Values estimated by a neural network for known or invented materials:

Compound & Space group & Method & Bare conduction-electron plasma energy E_p [eV] \\
\hline
Fe2AgAu4Ge3 & P-4m2 & ML-r2SCAN meta-GGA & 3.94 \\
Hf3Cu12PdPt8 & Pmmn & ML-r2SCAN meta-GGA & 3.95 \\
hexagonal BaAl₆Ge₆ & P6/mmm & ML-r2SCAN meta-GGA & 3.56 \\
ZrRu2Ga2 & I4/mmm & ML-r2SCAN meta-GGA & 3.22 \\
Sc3Mn2Zn7GaPd3 & R-3m & ML-r2SCAN meta-GGA & 2.82 \\
monoclinic BaIr₂In₂ & C2/m & ML-r2SCAN meta-GGA & 2.96 \\
tetragonal LaPdInSi₂ & I-4m2 & ML-r2SCAN meta-GGA & 3.30 \\
hexagonal CaPtAl & P-6m2 & ML-r2SCAN meta-GGA & 5.95 \\
Mg2Rh2As & P4/mbm & ML-r2SCAN meta-GGA & 4.63 \\
triclinic ScSn₂Ge & P-1 & ML-r2SCAN meta-GGA & 4.95 \\
Ca2Pt4ZnSn3 & P-4m2 & ML-r2SCAN meta-GGA & 4.63 \\
tetragonal Fe₂TcCu & P4/mmm & ML-r2SCAN meta-GGA & 3.90 \\
RhMg & Pm-3m & ML-r2SCAN meta-GGA & 7.55 \\
hexagonal Ca₂LaV₉Si₉ & P6/mmm & ML-r2SCAN meta-GGA & 2.28 \\
Mg4Pd12B & Im-3m & ML-r2SCAN meta-GGA & 4.46 \\
orthorhombic Ca₃Zn₁₁ & Immm & ML-r2SCAN meta-GGA & 4.98 \\
Sc3Ge2 & P4/mbm & ML-r2SCAN meta-GGA & 2.60 \\
Ag5SiP & P4/mmm & ML-r2SCAN meta-GGA & 5.36 \\
cubic MgNbRh₂ & Fm-3m & ML-r2SCAN meta-GGA & 3.93 \\
rhombohedral VNi₆ & R-3m & ML-r2SCAN meta-GGA & 3.02 \\
cubic LaZnPt₄ & F-43m & ML-r2SCAN meta-GGA & 4.10 \\
CaTh4Ge5 & I4/m & ML-r2SCAN meta-GGA & 2.25 \\
Hf6NiBi2 & P-62m & ML-r2SCAN meta-GGA & 3.23 \\
tetragonal La₃Rh₅Ga₂ & P4/mbm & ML-r2SCAN meta-GGA & 3.42 \\
ScIr6Al5 & Immm & ML-r2SCAN meta-GGA & 3.36 \\
orthorhombic NbPdIr₄ & Cmmm & ML-r2SCAN meta-GGA & 5.24 \\
trigonal SrPtAu₁₀ & P3 & ML-r2SCAN meta-GGA & 4.88 \\
cubic ScIr₂Ag & Fm-3m & ML-r2SCAN meta-GGA & 5.64 \\
In7Bi2Au11 & P2/m & ML-r2SCAN meta-GGA & 5.35 \\
orthorhombic La₂AuCuAl₄ & Amm2 & ML-r2SCAN meta-GGA & 3.32 \\
orthorhombic BeRhGe₂ & Cmcm & ML-r2SCAN meta-GGA & 4.49 \\
orthorhombic Ta₃Mo₂Co & Cmmm & ML-r2SCAN meta-GGA & 4.31 \\